Output of a DFT surrogate for possibly hypothetical materials (not first-principles results)

With ML-r2SCAN+rVV10, we obtain for Ca₅Pb₅S₄I₆Cl₆ (C2/m) an estimated energy gap of 2.52 eV.

With ML-r2SCAN+rVV10 on a learned potential's paths, we obtain for Cs vacancy hopping in Cs₃KCu₂P₂ (cesium potassium copper phosphide) (Pm) (ion charge: 3, path: the easiest) a migration barrier Em of 0.31 eV.

Calculations on CsPt₁₀Si₃ (cesium platinum silicide) (Amm2) with ML-r²SCAN yield a ρ(300 K) of 30.7 μΩ cm.

With ML-r2SCAN with HSE06 band edges, we obtain for Y₅Si₃/GaN (0001) (remark: this method failed a lab check) an electron injection barrier of 0.52 eV.

With ML-PBEsol + spin-orbit coupling, we obtain for intermetallic HfGa (Cmcm) a ρ(300 K) of 25.9 μΩ cm.

Calculations on amorphous Ga14Al8S71Se7 with an ML model of a learned potential yield a density of 2.58 g cm⁻³.

With ML-HSE06, we obtain for Cr2TiTe4 (Cm) an estimated energy gap of 0.00 eV.

Calculations on O vacancy in SrAl2O4 (P21/c) (in the growth that favours it most) with ML-r2SCAN with HSE06 band edges (remark: further charges may be stable) yield a formation energy with the Fermi level at midgap of 0.15 eV.